Surrogate-model predictions

Pnma Pt₃Ge₂(001) grown on I4/mmm Pt₂Si(100)
functional: estimated r2SCAN+rVV10
work of separation: 2.34 J/m²

Bi(0001) deposited on ZnWO₄(010)
functional: estimated r2SCAN+rVV10
remark: this method failed a lab check: a work of adhesion's change between two substrates
work of separation: 0.32 J/m²

Pm-3n Cr3Si(111) on Fm-3m KBr(100)
functional: estimated r2SCAN+rVV10
remark: this method failed a lab check: work of separation
work of separation: 0.61 J/m²

Ia-3 Ho2O3(110) on Cmcm CaPtO3(110)
functional: estimated r2SCAN+rVV10
work of separation: 2.47 J/m²

Fe(110) deposited on MgTiO₃(0001)
functional: estimated r2SCAN+rVV10
remark: this method failed a lab check: a work of adhesion's change between two substrates
work of separation: 0.99 J/m²

Fm-3m Yb(100) grown on I-42d CuInSe₂(101)
functional: estimated r2SCAN+rVV10
remark: this method failed a lab check: work of separation
work of separation: 1.97 J/m²

Fm-3m Pd(111) on Pnma LaGaO3(110)
functional: estimated r2SCAN+rVV10
remark: this method failed a lab check: work of separation
work of separation: 1.23 J/m²

Fm-3m ScSb(100) grown on P4₂/mnm GeO₂(100)
functional: estimated r2SCAN+rVV10
remark: this method failed a lab check: work of separation
work of separation: 0.45 J/m²

R3m MoS₂(0001) grown on C2/c ZnSiO₃(100)
functional: estimated r2SCAN+rVV10
work of separation: 0.5 J/m²

P6₃/mmc V₂AlC(0001) grown on I-42d CuBS₂(101)
functional: estimated r2SCAN+rVV10
remark: this method failed a lab check: work of separation
work of separation: 3.14 J/m²

Pbcn V₂C(110) grown on P6₃/mmc Hf₂S(0001)
functional: estimated r2SCAN+rVV10
work of separation: 4.22 J/m²

P6₃/mmc PtSb(10-10) grown on Fm-3m Co(100)
functional: estimated r2SCAN+rVV10
work of separation: 2.4 J/m²

Pm-3n Mo3Ge(100) on F-43m LiZnN(110)
functional: estimated r2SCAN+rVV10
remark: this method failed a lab check: work of separation
work of separation: 2.98 J/m²

F-43m ZnTe(110) grown on P2₁/m HfSe₃(001)
functional: estimated r2SCAN+rVV10
work of separation: 0.2 J/m²

I4₁/amd YSi₂(101) grown on Fd-3m Si(100)
functional: estimated r2SCAN+rVV10
remark: this method failed a lab check: work of separation
work of separation: 1.98 J/m²

R32 Ni₃Se₂(10-11) grown on Fm-3m Pb(110)
functional: estimated r2SCAN+rVV10
work of separation: 0.94 J/m²